| formula | symmetry | method | result |
|---|---|---|---|
| tetragonal CrO₄Ta | P4̄2₁m | ML-hybrid DFT (HSE06) | predicted VBM–CBM gap 3.73 eV |
| LaZr2Mg3 | P4/mmm | ML-DFT (r2SCAN) | intraband plasma frequency 2.84 eV |